{"compound": "Cs4Na2ZnSiTe14", "space_group": "P1", "system": "Na on Si's site", "method": "ML-HSE06", "remark": "further charges may be stable", "transition level above valence band (0/-1) [eV]": 0.58}
{"compound": "NaYbF4", "space_group": "P1", "system": "interstitial F", "method": "ML-HSE06", "remark": "further charges may be stable", "transition level above valence band (0/-1) [eV]": 2.19}